Estimates for ideal, clean interfaces

thortveitite-type Sc2Si2O7(110) with a Li(110) overlayer | ML-estimated r2SCAN+rVV10 (remark: this method failed a lab check: a work of adhesion's change between two substrates) | reversible work per unit area to separate the interface into two free surfaces: 1.08 J m-2
In(110)/Cs2S(100) stack | ML-estimated r2SCAN+rVV10 (remark: this method failed a lab check: work of separation) | work per unit area to separate the interface into two free surfaces: 0.35 J m-2
NbTe2(10-1)/CaMg2Sb2(10-11) stack | ML-estimated r2SCAN+rVV10 (remark: this method failed a lab check: work of separation) | work per unit area to separate the interface into two free surfaces: 0.33 J m-2
Fm-3m PrN(100) on P-3c1 Mg4Nb2O9(0001) | ML-estimated r2SCAN+rVV10 | work per unit area to separate the interface into two free surfaces: 1.25 J m-2
rock salt-type LiF(001) with a Cu3Au(111) overlayer | ML-estimated r2SCAN+rVV10 (remark: this method failed a lab check: a work of adhesion's change between two substrates) | reversible work per unit area to separate the interface into two free surfaces: 0.38 J m-2
PrMg(111)/TaO2(101) stack | ML-estimated r2SCAN+rVV10 | work per unit area to separate the interface into two free surfaces: 2.39 J m-2
NaBr(110)/ZnTe(110) stack | ML-estimated r2SCAN+rVV10 | work per unit area to separate the interface into two free surfaces: 0.54 J m-2
CoPt(100)/cubic La(111) stack | ML-estimated r2SCAN+rVV10 | work per unit area to separate the interface into two free surfaces: 4.38 J m-2